Predictions of a model fitted to DFT for known or invented materials (not calculations):

## Ba1 Nd3 Os4 Y12 in Imm2
ML-r²SCAN results
formation enthalpy: -0.15 eV per atom